Properties predicted by machine learning for real and hypothetical materials

Compound & Symmetry & System & Functional & Migration barrier [eV] \\
\hline
GeMo4O9 & P-6c2 & Ge migration by the interstitial mechanism, charge: 2, path: the easiest & ML-HSE06 on a learned potential's paths & 1.15 \\
CdKP & #194 & Cd vacancy diffusion, ion charge: 3, path: the easiest & ML-r2SCAN+rVV10 on a learned potential's paths & 1.08 \\
AlBa$_4$Ga$_3$Ge$_4$ & #194 & interstitial Ba (Ba$_{\mathrm{i}}$) diffusion, path: the easiest & ML-r2SCAN on a learned potential's paths & 0.67 \\
Bi$_2$CsInSb$_2$ & #4 & Bi vacancy diffusion, path: the easiest & ML-HSE06 on a learned potential's paths & 0.72 \\
AgCu$_7$ & #225 & interstitial Cu (Cu$_{\mathrm{i}}$) diffusion, path: the easiest & ML-r2SCAN on a learned potential's paths & 0.11 \\
La3GaO6 & Cmc21 & La migration by the vacancy mechanism, charge: 3, path: the easiest & ML-r2SCAN on a learned potential's paths & 1.77 \\
antifluorite Na$_2$O & - & interstitial Na (Na$_{\mathrm{i}}$) diffusion, ion charge: 1, path: the easiest & ML-r2SCAN on a learned potential's paths & 0.37 \\
CdS$_2$Se$_2$SiZn$_2$ & #5 & Zn vacancy diffusion, ion charge: 1, path: the easiest & ML-HSE06 on a learned potential's paths & 0.93 \\